Machine-learning estimates for possibly hypothetical materials (not simulated directly).

Calculations on barium aluminum sulfide (space group R3̄, No. 148) with ML-r2SCAN yield an electron effective mass in the ab plane of 1.04 m₀.
With ML-r2SCAN+rVV10, we obtain for LiPaLa₂S₆ (space group R3, No. 146) an electron effective mass in the ab plane of 24.8 m₀.
With ML-r2SCAN+U, we obtain for KFe₃(LaO₄)₂(OCu)₆ (space group P6₃mc, No. 186) an electron effective mass in the ab plane of 2.44 m₀.
With ML-r2SCAN, we obtain for SrTiN₂ (space group R3̄m, No. 166) an electron effective mass in the ab plane of 0.33 m₀.